Compound, Method, Remark, Mean coordination number
"melt-quenched amorphous Ta–Ni–Si (38 at.% Ta, 37 at.% Ni and 25 at.% Si)", ML-r2SCAN meta-GGA, a learned potential made the glass, 12.0
"melt-quenched amorphous Zr–Cu–Si (79 at.% Zr, 9 at.% Cu and 12 at.% Si)", ML-r2SCAN meta-GGA, a learned potential made the glass, 12.2
"melt-quenched amorphous Fe–Co–Zr–B (55 at.% Fe, 26 at.% Co, 4 at.% Zr and 15 at.% B)", ML-r2SCAN meta-GGA, a learned potential made the glass, 12.3
"glassy Li–Si–Te–S (16 at.% Li, 14 at.% Si, 35 at.% Te and 35 at.% S)", ML-r2SCAN+rVV10, a learned potential made the glass, 3.0
"glassy In–Sb–Te (25 at.% In, 22 at.% Sb and 53 at.% Te)", ML-r2SCAN+rVV10, a learned potential made the glass, 3.1
"glassy Co–B–P (19 at.% Co, 68 at.% B and 13 at.% P)", ML-r2SCAN meta-GGA, a learned potential made the glass, 8.7
"melt-quenched amorphous Co–Fe–Ta (57 at.% Co, 26 at.% Fe and 17 at.% Ta)", ML-r2SCAN meta-GGA, a learned potential made the glass, 12.7
amorphous Ge27Te45Se28, ML-r2SCAN+rVV10, a learned potential made the glass, 2.6